Estimates, from a fitted model

For each compound: ML-estimated band gap [eV]; ML-estimated bulk modulus K [GPa]; ML-estimated Debye θ [K]; ML-estimated high-frequency dielectric constant; ML-estimated static dielectric constant
BeSi0.51Ag2Sn0.49Se4 1.97 55 214 6.9 10
Rb2Sr3Sn2O8 3.99 80 361 3.37 12
Mn4P6N12O [I-43m] 4.07 150 644 4.08 9
K2AgBr2I 3.42 18 145 3.22 7.0
CdTe0.1Se0.9 1.61 52 179 6.4 10
CaNdSnH 0.56 52 276 13.0 23
Rb0.96K0.04VO3 [Pbcm] 3.02 27 257 3.08 11
LaSeBr 2.88 45 205 5.5 14
CdGaScTe4 1.15 28 172 8.4 13
Cs2Sn2OsBr5Cl5 2.05 12 116 3.47 6.9
Tl2SiZnS4 2.67 30 185 6.2 21
SrBiS2Cl 1.35 42 209 7.7 32
Fe2WS6 1.14 44 276 10.6 13
CsAuSe2O8 2.46 22 194 3.38 6.5
Ag2ErBr5 3.19 22 130 3.97 9
HgCl0.8O0.2 2.66 31 114 4.74 16